Rough figures, taken from calculations and perturbed at random

crystal	symmetry	case	theory	remark	result
wurtzite GaN	P63mc	Mn on Ga's site next to a vacancy of N	approximate HSE06	-	pair binding energy (energy released on pairing) for Mn_Ga′ + Vac_N× ⇌ (Mn_Ga-Vac_N)′ 1.37 eV
monoclinic hafnium oxide	P2₁/c, No. 14	Sr_Hf-Sr_Hf pair	approximate HSE06	-	pair binding energy (energy released on pairing) for Sr_Hf′′ + Sr_Hf′′ ⇌ (Sr_Hf-Sr_Hf)′′′′ -0.66 eV
monoclinic zirconia	-	Si_Zr-C_O pair	approximate HSE06	the host may rearrange around C_O–Si_Zr(+6); C_O–Si_Zr(+6) may not be converged; C_O(+6) may not be converged	pair binding energy (energy released on pairing) for Fermi level at the host's own trapped hole's level 1.6 eV
ordered Hf₀.₅Zr₀.₅O₂	Pc, No. 7	W_Hf-N_O pair, compositionally ordered alloy	approximate HSE06	a level of N_O–W_Hf may be missing	pair binding energy (energy released on pairing) for N_O• + W_Hf•• ⇌ (N_O-W_Hf)••• 0.52 eV